Machine-learning estimates for known or invented materials (not simulated directly):

Calculations on PtGaBa$_4$O$_6$ (C2) with ML-r2SCAN+U (remark: without LO-TO splitting) yield a highest-frequency Γ mode without LO–TO splitting of 629 cm⁻¹. With ML-r2SCAN+rVV10, we obtain for Pb2InSbS5 (Cmc21) (remark: without LO-TO splitting) a highest-frequency Γ mode without LO–TO splitting of 330 cm⁻¹. Calculations on GaCd$_2$AgS$_4$ (Pmn2$_1$) with ML-r2SCAN meta-GGA (remark: without LO-TO splitting) yield a highest-frequency Γ mode without LO–TO splitting of 351 cm⁻¹. With ML-r2SCAN+U, we obtain for Tm2Ti2O7 (Fd-3m) (remark: without LO-TO splitting) a highest-frequency Γ mode without LO–TO splitting of 810 cm⁻¹. With ML-r2SCAN+U, we obtain for Sn$_4$NiHf$_3$Li$_8$O$_{16}$ (Pmn2$_1$) (remark: without LO-TO splitting) a highest-frequency Γ mode without LO–TO splitting of 766 cm⁻¹. With ML-r2SCAN meta-GGA, we obtain for ZrBa$_2$O$_4$ (Pbam) (remark: without LO-TO splitting) a highest-frequency Γ mode without LO–TO splitting of 589 cm⁻¹. With ML-r2SCAN meta-GGA, we obtain for MnSrOSe (Cmc2$_1$) (remark: without LO-TO splitting) a highest-frequency Γ mode without LO–TO splitting of 561 cm⁻¹. Calculations on Sm2O3 (Ia-3) with ML-r2SCAN meta-GGA (remark: without LO-TO splitting) yield a highest-frequency Γ mode without LO–TO splitting of 567 cm⁻¹. With ML-r2SCAN meta-GGA, we obtain for TaIrBa$_2$O$_6$ (C2/m) (remark: without LO-TO splitting) a highest-frequency Γ mode without LO–TO splitting of 817 cm⁻¹. With ML-r2SCAN+rVV10, we obtain for PaNaO$_3$ (Pm$\bar{3}$m) (remark: without LO-TO splitting) a highest-frequency Γ mode without LO–TO splitting of 489 cm⁻¹. With ML-r2SCAN meta-GGA, we obtain for Ag$_3$K$_7$O$_8$ (P1) (remark: without LO-TO splitting) a highest-frequency Γ mode without LO–TO splitting of 618 cm⁻¹. With ML-r2SCAN meta-GGA, we obtain for Sn$_2$ZrGe$_2$ (P$\bar{3}$m1) (remark: without LO-TO splitting) a highest-frequency Γ mode without LO–TO splitting of 215 cm⁻¹. With ML-r2SCAN meta-GGA, we obtain for Mg$_2$N$_{25}$ (Pbca) (remark: without LO-TO splitting) a highest-frequency Γ mode without LO–TO splitting of 2455 cm⁻¹. With ML-r2SCAN meta-GGA, we obtain for RuLa$_{14}$NaO$_{21}$ (P$\bar{1}$) (remark: without LO-TO splitting) a highest-frequency Γ mode without LO–TO splitting of 531 cm⁻¹. Calculations on Ba8Au3Zn (R-3m) with ML-r2SCAN meta-GGA (remark: without LO-TO splitting) yield a highest-frequency Γ mode without LO–TO splitting of 114 cm⁻¹. Calculations on CrBiSr$_2$O$_6$ (Cmc2$_1$) with ML-r2SCAN+U (remark: without LO-TO splitting) yield a highest-frequency Γ mode without LO–TO splitting of 832 cm⁻¹.